# Learned estimates of DFT results for real and hypothetical materials

* V3Si/CdZnTe2(110): ML-r2SCAN energy per unit interface area 1.31 J/m²
* Ir2CrSb (Immm), (011) surface: ML-r2SCAN surface energy σ 1.41 J/m²
* Sc2Ge2O7 (P21/c): ML-r2SCAN, quasi-harmonic to first order r2SCAN-calculated average linear thermal expansivity at T = 300 K 2.9 ppm/K
* SrAg2BS4 (I-42m): ML-r2SCAN formation energy per atom -0.81 eV per atom
* Ho2O3/InGaP2 heterojunction: ML-r2SCAN with hybrid band edges (remark: a learned potential made the glass; this method failed a lab check; 4f levels left out) conduction band offset (CBO, Ho2O3 minus InGaP2) 1.55 eV
* MgGeSb2 (I-42d), Al substitutional on Mg: ML-r2SCAN+rVV10 with HSE06 band edges (remark: further charges may be stable) (+1/0) level relative to the valence band maximum 0.97 eV
* SnHg2SiP4 (I-4), Sn antisite on the Si site, in the growth that favours it most: ML-r2SCAN with HSE06 band edges (remark: further charges may be stable) formation energy (EF = Eg/2) 0.17 eV
* In4Cs4Si4O15 (Cm): ML-r2SCANh predicted bandgap energy 3.44 eV